WNi4 on Si(111) was studied in ML-r²SCAN with HSE06 band edges (remark: this method failed a lab check), where its n-type Schottky barrier equals 0.57 eV. the InxAl1−xAs (x = 0.75)/In0.375Ga0.625As0.5Sb0.5 heterojunction on a (001) InP substrate was studied in ML-HSE06+SOC (remark: this method failed a lab check), where its band offset VBM(first layer) − VBM(second layer) equals -0.60 eV. Within ML-r²SCAN, SnCd2Ca2Si3O12 (I41/acd) is found to have a formation energy per atom of -2.67 eV/atom. Within ML-r²SCAN, amorphous Si60Hf40 oxide (remark: a learned potential made the glass) is found to have a dielectric constant κ (static) of 7.6. Within an ML model of a dielectric-dependent hybrid+SOC, β-Al1.5In0.25Ga0.25O3/β-Al1.25Ga0.75O3 on β-Ga2O3(010) (remark: this method failed a lab check) is found to have a band offset CBM(second layer) − CBM(first layer) of 0.32 eV. Within ML-HSE06, the (100) face of HgAg2SiTe4 (Pmn21) (from the bulk band edges) is found to have an ionization potential of 5.23 eV. Within ML-r²SCAN with HSE06 band edges, a native potassium interstitial in PtK2Se2 (Cmc21) (remark: further charges may be stable) is found to have a (0/+) thermodynamic transition level above the valence band edge of 1.80 eV. Within ML-r²SCAN+D3, amorphous As61Si9Se30 (remark: a learned potential made the glass) is found to have an E_form of -0.02 eV/atom.